Surrogate-model predictions

We ran surrogate HSE06 on the Ga_O-Sc_Si complex in α-quartz SiO2 [P3221] and found that its binding energy of the complex formed via Ga_O(+3) + Sc_Si(+1) → Ga_O–Sc_Si(+4) is 4.86 eV.

When Ga occupying one Cd site as a nearest neighbour of Se substituting for Te in cubic CdTe is calculated with ML-estimated HSE06, the neutral binding energy is 0.02 eV.